Values estimated by a neural network (not first-principles results)

Calculations on BaAcGaS4 (P21/m) with ML-r2SCAN+rVV10 and r2SCAN yield a polaron binding energy for electrons of 63 meV.
With ML-r²SCAN, we obtain for Ca5Ga2Si3O14 (C2/c) a polaron binding energy for electrons of 167 meV.
Calculations on Mg3CN3 (P4/mmm, No. 123) with ML-r²SCAN yield a polaron binding energy for electrons of 105 meV.
With ML-r2SCAN+rVV10 and r2SCAN, we obtain for Tb6Cs2N2Te7 (C2/m, No. 12) a polaron binding energy for electrons of 38 meV.
Calculations on Ga12TeSeO24 (R-3, No. 148) with ML-r²SCAN yield a polaron binding energy for electrons of 100 meV.
Calculations on melilite-type Be2Gd2GeO7 with ML-r²SCAN yield a polaron binding energy for electrons of 207 meV.
Calculations on Ba5Nb4O15 (C2/c) with ML-r²SCAN yield a polaron binding energy for electrons of 267 meV.
With ML-r²SCAN, we obtain for TaTeO5 (P3, No. 143) a polaron binding energy for electrons of 184 meV.